Machine-learning estimates, not calculations

## film of YPt3(100) on Li3Sb(100)
surrogate r²SCAN+rVV10 results
remark: this method failed a lab check: work of separation
work of separation: 2.76 J/m2

## K(110)/Ni2Si(101) (Co2Si type) interface
surrogate r²SCAN+rVV10 results
remark: this method has passed no lab check, and failed one on pairs that react
work of separation: 1.27 J/m2

## film of Sr3GaN3(0001) on AgCuS(001)
surrogate r²SCAN+rVV10 results
work of separation: 1.75 J/m2

## film of V3Si(110) on BaAu2O4(112)
surrogate r²SCAN+rVV10 results
remark: this method failed a lab check: work of separation
work of separation: 6.35 J/m2